Surrogate-model predictions

crystal	symmetry	case	functional	remark	result
monoclinic gallia	-	Ni$_\text{i}$–N$_\text{i}$ center	ML-DFT-HSE06	shallow levels aren't counted	(+3/+2) charge transition level above the VBM 1.47 eV
baddeleyite (zirconium oxide)	-	Cl$_\text{i}$–Ta$_\text{Zr}$ center	ML-predicted DFT-HSE06	shallow levels aren't counted	(+2/+1) charge transition level above the VBM 2.19 eV
ZB gallium(III) arsenide	-	P$_\text{Ga}$–C$_\text{As}$ center	estimated DFT-HSE06	shallow levels aren't counted	(0/-1) charge transition level above the VBM 1.16 eV
α-gallium(III) nitride	-	Cu$_\text{i}$–Cd$_\text{Ga}$ center	estimated DFT-HSE06	shallow levels aren't counted	(+1/0) charge transition level above the VBM 1.15 eV
monoclinic hafnium dioxide	P2$_1$/c	Te$_\text{O}$–Ba$_\text{Hf}$ center	surrogate DFT-HSE06	shallow levels aren't counted	(0/-2) charge transition level above the VBM 2.73 eV
ordered Hf$_{0.5}$Zr$_{0.5}$O$_2$	Pc	Be$_\text{Zr}$–Ba$_\text{Zr}$ center, chemically ordered alloy	ML-predicted DFT-HSE06	shallow levels aren't counted	(-2/-4) charge transition level above the VBM 2.37 eV
InGaZnO4	P2/m	B on In's site next to Zn on Ga's site, an ordered alloy	ML-estimated DFT-HSE06	shallow levels aren't counted	(+1/0) charge transition level above the VBM 0.37 eV
beta-trisilicon tetranitride	P6$_3$/m	S$_\text{N}$–Li$_\text{Si}$ center	ML-estimated DFT-HSE06	shallow levels aren't counted	(+1/0) charge transition level above the VBM 0.69 eV
4H-carborundum	-	Cl$_\text{i}$–V$_\text{C}$ center	ML-estimated DFT-HSE06	shallow levels aren't counted	(+3/+2) charge transition level above the VBM 0.55 eV
wurtzite aluminium nitride	P6$_3$mc	Fe$_\text{i}$–Ga$_\text{Al}$ center	ML-predicted DFT-HSE06	shallow levels aren't counted	(+3/+2) charge transition level above the VBM 0.26 eV
bixbyite In2O3	Ia-3	Ta on In's site next to a vacancy of In	ML-predicted DFT-HSE06	shallow levels aren't counted	(+3/+2) charge transition level above the VBM 0.15 eV
hafnon (hafnium orthosilicate)	-	C$_\text{i}$–Cl$_\text{O}$ center	ML-DFT-HSE06	shallow levels aren't counted	(+1/0) charge transition level above the VBM 3.91 eV
diamond cubic elemental silicon	Fd-3m	Cl$_\text{Si}$–B$_\text{Si}$ center	ML-estimated DFT-HSE06	shallow levels aren't counted	(+1/0) charge transition level above the VBM 0.9 eV
diamond (carbon)	-	Fe$_\text{i}$–Sn$_\text{C}$ center	ML-estimated DFT-HSE06	shallow levels aren't counted	(+1/0) charge transition level above the VBM 3.58 eV
alpha-aluminium oxide	-	V$_\text{Al}$–S$_\text{O}$ center	ML-estimated DFT-HSE06	shallow levels aren't counted	(-1/-3) charge transition level above the VBM 3.42 eV
alpha-quartz silicon dioxide	P3$_2$21	H$_\text{i}$–Be$_\text{Si}$ center	ML-predicted DFT-HSE06	shallow levels aren't counted	(0/-1) charge transition level above the VBM 1.57 eV
cubic yttrium(III) oxide	-	V$_\text{O}$–Mg$_\text{Y}$ center	ML-estimated DFT-HSE06	shallow levels aren't counted	(+1/0) charge transition level above the VBM 3.7 eV
rock salt magnesia	-	N$_\text{O}$–Hf$_\text{Mg}$ center	ML-estimated DFT-HSE06	shallow levels aren't counted	(+1/0) charge transition level above the VBM 5.98 eV